Properties predicted by machine learning for possibly hypothetical materials (not first-principles results).

An arsenic-on-tellurium substitution in BiSbTe3 in P2/m was studied in ML-r2SCAN+rVV10 with HSE06 band edges (remark: further charges may be stable), where its acceptor level (0/-1) above Ev equals 0.00 eV.
Within ML-r2SCAN+rVV10, the Bi(0001)/Ta2B(101) interface (remark: this method failed a lab check) is found to have a W_sep of 2.12 J m⁻².
Within ML-r²SCAN, the (101) face of Fe5Ge2 (iron germanide) in C2/m is found to have a r2SCAN-calculated adsorption energy E_ads for NH3 of -0.90 eV.
The (10-1) face of V2NiP (vanadium nickel phosphide) in P21/m was studied in ML-r²SCAN, where its surface energy σ equals 2.26 J m⁻².
a ZrAg/Ga2AsSb(001) stack was studied in ML-r2SCAN with HSE06 band edges (remark: this method failed a lab check), where its electron injection barrier equals -0.02 eV.
RhCu4Ta intermetallic in P4/nmm was studied in ML-HSE, where its estimated bandgap equals 0.00 eV.
Within ML-r2SCAN+rVV10, cubic Ge(111) covered by tetragonal Cu2HgSiTe4(001) (remark: this method failed a lab check) is found to have a W_sep of 0.98 J m⁻².
a-GeAsSeS (atomic ratio Ge:As:Se:S = 44:19:14:23) was studied in ML-HSE (remark: a learned potential made the glass), where its estimated band gap excluding tail states equals 1.76 eV.